A fitted model's guesses for possibly hypothetical materials (not first-principles results):

A Zr-for-In substitution (Zr_In) in ε-indium(III) sulfide was studied in ML-HSE06 hybrid DFT (remark: further charges may be stable), where its (+1/0) charge transition level above the VBM equals 1.38 eV. Hf4H8N10O4 (space group P2_1/c) was studied in ML-r2SCAN+rVV10, where its estimated energy gap equals 2.67 eV. Within ML-r2SCAN meta-GGA, Mo2Ru2Rh5Au2 (space group P-62m) is found to have a formation energy of -0.06 eV per atom. Na2Mo4O13 (space group P-1) was studied in ML-HSEsol, where its estimated energy gap equals 3.74 eV. a titanium nitride (001) coating on MnP-type iridium monosilicide (011) was studied in ML-r2SCAN+rVV10 (remark: this method failed a lab check), where its reversible work per unit area to separate the interface into two free surfaces equals 1.96 J/m2. TiTaF7 (space group I4/mmm) was studied in ML-r2SCAN+U, where its bulk elastic modulus equals 96 GPa. Zr3InH2 (space group Ama2) was studied in ML-r2SCAN meta-GGA, where its formation energy equals -0.49 eV per atom. MoIr on top of InAlAs2 (001) was studied in ML-r2SCAN meta-GGA, where its interfacial energy per unit area (γ_int) equals 1.23 J/m2.